These calculated values have been blurred a little, so none is exact.

Turning to a pair made of a N-on-O substitution and an Al-on-Si substitution in zircon-type HfSiO4 (remark: Al_Si–N_O(+6) has rearranged away from the named sites; Al_Si–N_O(+6) may not be converged; Al_Si–N_O(+4) has rearranged away from the named sites), the approximate r2SCAN (6+/4+) thermodynamic transition level above the valence band edge amounts to about -0.9 eV.
For a system consisting of a pair made of a Zr vacancy and a W-on-Hf substitution in ordered Hf0.5Zr0.5O2 (Pc, an ordered alloy) (remark: a level of W_Hf–v_Zr may be missing), the approximate HSE06 (0/2−) thermodynamic transition level above the valence band edge is 1.51 eV.
For a pair made of a native N interstitial and a Ga-on-Al substitution in 2H-AlN, the (3+/2+) thermodynamic transition level above the valence band edge expected from approximate HSE06 is 0.20 eV.
At the approximate r2SCAN level, the (2+/0) thermodynamic transition level above the valence band edge for a pair made of a Zr-on-Ga substitution and a Sn-on-Ga substitution in monoclinic Ga2O3 (remark: at or just beyond a band edge in HSE06) is 2.78 eV.
When a pair made of a Sc-on-Ga substitution and a C-on-N substitution in wurtzite GaN (P63mc) is treated with approximate HSE06, the (0/−) thermodynamic transition level above the valence band edge is about 1.53 eV.
For the (2+/+) thermodynamic transition level above the valence band edge for a pair made of a Mg-on-Si substitution and a Ge-on-Si substitution in low quartz (SiO2) (remark: the host may rearrange around Ge_Si–Mg_Si(+2); the host may rearrange around Ge_Si–Mg_Si(+1)), the approximate PBE0 value is 1.15 eV.
According to approximate r2SCAN, the (4+/3+) thermodynamic transition level above the valence band edge for N on O's site next to N on O's site in monoclinic HfO2 (P21/c) equals 0.48 eV.
Entry for a pair made of a F interstitial and a Ti-on-Zr substitution in baddeleyite (ZrO2) (remark: the host may rearrange around Ti_Zr–F_i(0); Ti_Zr–F_i can rearrange into a lower defect): approximate PBE0 (0/−) thermodynamic transition level above the valence band edge = 0.90 eV.
Question: For P at a substitutional site in cubic diamond (C), what is the (+/0) thermodynamic transition level above the valence band edge in approximate r2SCAN? Answer: 4.04 eV.
Next is a pair made of an In-on-Hf substitution and an Al-on-Hf substitution in baddeleyite-type HfO2 (remark: the host may rearrange around Al_Hf–In_Hf(0)), where approximate r2SCAN puts the (0/2−) thermodynamic transition level above the valence band edge at about 0.8 eV.
